Machine-learning estimates for materials that may not exist.

Within ML-r2SCAN+rVV10, Cs4P2Se9 in C2/c is found to have an elastic constant C44 of 6.8 GPa. cubic AlAg₂Mo₂RuO₉ in Pm3̄m was studied in ML-r2SCAN+rVV10, where its cohesive energy (E_coh) equals 5.29 eV atom⁻¹. Within ML-r2SCAN with HSE06 band edges, aluminum substituting for beryllium in tetragonal HgBeS₂ in I4̄2d (in the growth regime where the defect forms most readily) (remark: further charges may be stable) is found to have a ΔEf(q = 0) with the Fermi energy at the VBM of 1.08 eV. Within ML-r2SCAN+rVV10 with HSE06 band edges, beryllium on the zinc site in cubic Be₃ZnSe₄ in P4̄3m (in the growth regime where the defect forms most readily) (remark: further charges may be stable) is found to have a ΔEf(q = 0) with the Fermi energy at the VBM of 0.01 eV. Within ML-r2SCAN meta-GGA, tetragonal Au₂CuSn in I4/mmm is found to have a magnetization M of 0.000 μB per atom. monoclinic Sc₂Mn₃VFe₆Se₁₂ in P2/m was studied in ML-r2SCAN meta-GGA, where its glass limit of κ_lat equals 0.731 W m⁻¹ K⁻¹. Within ML-r2SCAN meta-GGA, Li4In3Ga3C4N2 in P-1 is found to have an average volume per atom of 13.6 Å^3/atom. the interface of Cd₀.₅₆₂₅Hg₀.₄₃₇₅S with Al₀.₆₈₇₅Ga₀.₃₁₂₅As₀.₂₅Sb₀.₇₅, coherently strained to (110)-oriented GaSb was studied in ML-HSE06 + spin-orbit coupling, where its predicted bandgap of Hg₀.₄₃₇₅Cd₀.₅₆₂₅S equals 0.93 eV. Within ML-r2SCAN meta-GGA, orthorhombic Sr₂CuGe₃ in Pmm2 is found to have an electrical resistivity times electron MFP of 35.2 ×10⁻¹⁶ Ω m². Within ML-r2SCAN meta-GGA, hexagonal ZrReSi in P6̄2m is found to have an interband imaginary permittivity ε″ at 1.5 eV of 17.2. Within ML-r2SCAN meta-GGA, monoclinic Na₄Li₁₉Ta₉O₃₄ in P2₁ is found to have an Eg (r2SCAN, no SOC) of 4.13 eV. MnGa4Mo9Pd6 in R3m was studied in ML-r2SCAN meta-GGA, where its vt equals 2.82 km s⁻¹. A missing silver atom in tetragonal AgAl₅Te₈ in P4̄2m (in the growth regime where the defect forms most readily) was studied in ML-r2SCAN with HSE06 band edges (remark: further charges may be stable), where its ΔEf(q = 0) with the Fermi energy at the VBM equals 0.50 eV. monoclinic MgGa₂Te₂Se₂ in C2 was studied in ML-r2SCAN + spin-orbit coupling, where its conduction-band spin splitting equals 1.1 meV. Within ML-r2SCAN+rVV10, triclinic LiSeO₃ in P1̄ is found to have a pressure coefficient of the band gap dE_g/dP of -9 meV/GPa. orthorhombic Er₅Zn₁₂Si₄B₅C in Pmmm was studied in ML-r2SCAN meta-GGA, where its interband imaginary permittivity ε″ at 1.25 eV equals 24.6. La4Ti2Mn4Ga5W6 in Pmm2 was studied in ML-r2SCAN meta-GGA, where its LSPR quality factor −ε′/ε″ (λ = 633 nm) equals 0.01. tetragonal K₈IBr₃O₂ in I4/mmm was studied in ML-r2SCAN+rVV10, where its DOS effective mass md* of the conduction band equals 0.40 m_e. Within ML-r2SCAN+rVV10 and r2SCAN, monoclinic ZnTa₂S₆ in Cm is found to have a highest piezoelectric harvester figure of merit of 1.26 GPa. Within ML-r2SCAN meta-GGA, orthorhombic Ti₃RhPd₂ in Pmmm is found to have an average acoustic velocity of 2.95 km s⁻¹. Within ML-r2SCAN meta-GGA, monoclinic NiInF₅ in C2/c is found to have a vibrational energy at 0 K of 50.5 meV atom⁻¹. KTi2Al2V3O15 in P-1 was studied in ML-r2SCAN + spin-orbit coupling, where its spin-splitting coefficient α for conduction electrons equals 0.0000 eV Å. tetragonal ZnRu₆O₁₂ in P4/n was studied in ML-r2SCAN meta-GGA, where its phonon contribution to the Helmholtz free energy (T = 1000 K) equals -194 meV atom⁻¹. MnAlN2 in I-42d was studied in ML-r2SCAN meta-GGA, where its magnetization M equals 0.217 μB per atom.